Task: estimate the ML-r2SCAN+rVV10 with HSE06 band edges result for Fd-3m C(100) on P-3m1 La2O3(01-11).
Answer: valence offset (film less substrate) 1.62 eV